Learned estimates of DFT results.

When PtCPH3O3 in bilayer form is calculated with ML-r2SCAN+rVV10 (remark: this method failed a lab check), the work of separation is 0.248 J m-2.

When Zr5As2S4 in bilayer form is calculated with ML-r2SCAN+rVV10 (remark: this method failed a lab check), the work of separation is 0.378 J m-2.

When Ca2FeO3Br in bilayer form is calculated with ML-r2SCAN+rVV10 (remark: this method failed a lab check), the work of separation is 0.308 J m-2.

We ran ML-r2SCAN+rVV10 on SbCl3 in bilayer form (remark: this method failed a lab check) and found that its work of separation is 0.200 J m-2.